Surrogate-model predictions

## hexagonal InN(0001)A/trigonal SrMg2N2(0001) junction
estimated r²SCAN+rVV10 results
work of separation: 2.46 J/m²

## I4/mmm HfH2(101) on P42/nmc Nb4O5(100)
estimated r²SCAN+rVV10 results
work of separation: 2.57 J/m²

## hexagonal Ru2B3(10-10)/hexagonal PdTe(10-10) junction
estimated r²SCAN+rVV10 results
work of separation: 1.82 J/m²

## α-W(110)/tetragonal Nb3Si(110) junction
estimated r²SCAN+rVV10 results
work of separation: 5.7 J/m²

## CrSi2-type NbGe2(0001)/trigonal Ge2Sb2Te5(0001) junction
estimated r²SCAN+rVV10 results
remark: this method failed a lab check: work of separation
work of separation: 1.07 J/m²

## hexagonal Sr(10-10)/orthorhombic ScGe(010) junction
estimated r²SCAN+rVV10 results
work of separation: 1.19 J/m²

## P63/mmc InGaO3(0001) on R-3m B6P(0001)
estimated r²SCAN+rVV10 results
work of separation: 3.12 J/m²

## P6/mmm SrAg5(11-21) on P2/c InNbO4(010)
estimated r²SCAN+rVV10 results
remark: this method failed a lab check: work of separation
work of separation: 1.33 J/m²

## Pnma HfSi(001) on I41/amd Mo2N(101)
estimated r²SCAN+rVV10 results
work of separation: 3.94 J/m²

## hexagonal NbAu2(11-20)/tetragonal Sn(110) junction
estimated r²SCAN+rVV10 results
work of separation: 2.26 J/m²

## orthorhombic Y3Ge4(001)/orthorhombic GeAsSe(001) junction
estimated r²SCAN+rVV10 results
remark: this method failed a lab check: work of separation
work of separation: 0.84 J/m²

## tetragonal FePt(100)/tetragonal Sr2TiO4(001) junction
estimated r²SCAN+rVV10 results
remark: this method failed a lab check: work of separation
work of separation: 1.01 J/m²